Estimates for ideal, clean interfaces

crystal, functional, remark, separation work [J/m2]
tetragonal Ti₅Se₄(100) on a trigonal Sm₂O₂S(0001) substrate, ML-predicted r2SCAN+rVV10, this method failed a lab check: work of separation, 0.8
Cmcm DyCl3(001) on Fm-3m NaCl(110), ML-predicted r2SCAN+rVV10, -, 0.2
Fm-3m VH2(111) on Fd-3m LuRh2(111), ML-predicted r2SCAN+rVV10, -, 3.5
bcc Cr(111) on a CrSi2-type TaGe₂(0001) substrate, ML-predicted r2SCAN+rVV10, -, 3.3